A fitted model's guesses (not calculations):

* SrInAu4 (P6/mmm, no. 191): ML-r²SCAN Drude plasma energy ħΩ_p 5.93 eV